Surrogate-model predictions for possibly hypothetical materials (not simulated directly)

Crystal; Symmetry; System; Method; Remark; Result
ZnGeP2(110) on top of CuInS2(110); -; -; ML-r²SCAN+rVV10; this method failed a lab check; interface separation energy 1.63 J m-2
Sn2Na2Se3; Cc, monoclinic; -; ML-r2SCAN; -; hole effective mass mp* 0.75 mₑ
W2RhAg; C2/c; -; ML-r2SCAN; -; predicted band-gap energy 0.00 eV
HfSnO4; I41/a; (101) surface, from the bulk band edges; ML-r2SCAN; -; ionisation energy 7.07 eV
CH5N5O6SrSe; P-1, triclinic; -; ML-r²SCAN+rVV10; -; effective mass of electrons 8.4 mₑ
amorphous HfSiO4 with a Sr3Sc metal gate; -; -; ML-r2SCAN; "a learned potential made the glass; this method failed a lab check"; gate electrode EWF 3.63 eV
(11-21)-oriented InAuLa surface; P-62m, hexagonal; -; an ML model of the study of adsorption in HSE06+D4 (starting from r²SCAN's structures); -; E_ads(H) from HSE06+D4 -0.70 eV
Ca2N/InSe monolayer junction; -; -; ML-r²SCAN+rVV10 with HSE06 band edges; this method failed a lab check; barrier height ΦBn 0.37 eV
IrOs2Ru; Amm2, orthorhombic; -; ML-r2SCAN; -; predicted band-gap energy 0.00 eV
InAs0.1875P0.8125/In0.1875Ga0.8125As0.5Sb0.5 on InP(001); -; -; ML-HSE06+SOC; this method failed a lab check; valence band offset (first layer relative to the second layer) -0.77 eV
LiGeO2F; Pm, monoclinic; -; ML-rev-vdW-DF2; -; formation energy per atom -2.23 eV atom⁻¹
amorphous SiO2 with a Be3Ir metal gate; -; -; ML-r2SCAN; "a learned potential made the glass; this method failed a lab check"; gate electrode EWF 3.86 eV
BiSnPt5; I4/mmm, tetragonal; -; ML-r2SCAN; -; bulk modulus K 173 GPa
Ag10CeY; P3m1, trigonal; -; ML-r2SCAN; -; plasma energy ħω_p 3.60 eV
LaRbF4; Pnma, orthorhombic; -; ML-r2SCAN; -; bulk modulus K 59 GPa
TmIn3(100)/BaSe(100) interface, lattice match 2; -; -; ML-r²SCAN+rVV10 with HSE06 band edges; "this method failed a lab check; 4f levels left out"; barrier height ΦBn 0.24 eV